| Crystal | Method | Remark | Electron barrier [eV] |
|---|---|---|---|
| B0.9Sc0.1O1.29N0.14/4H-SiC stack | ML-r2SCAN with hybrid band edges | a learned potential made the glass; this method failed a lab check | 3.14 |
| Zr0.9Sc0.1O1.95/GaN stack | ML-r2SCAN with hybrid band edges | a learned potential made the glass; this method failed a lab check | 1.35 |
| La0.9B0.1O1.5/Si stack | ML-r2SCAN with hybrid band edges | a learned potential made the glass; this method failed a lab check | 1.95 |
| Hf0.9B0.1O1.67N0.19/GaN stack | ML-r2SCAN with hybrid band edges | a learned potential made the glass; this method failed a lab check | 1.74 |